Machine-learning estimates, not calculations

Calculations on a Li-on-Hf substitution paired with Cu in an interstitial position in m-HfO2 with ML-estimated HSE (remark: shallow levels aren't counted) yield a trap level E_t − E_v (+2/+1) of 0.74 eV.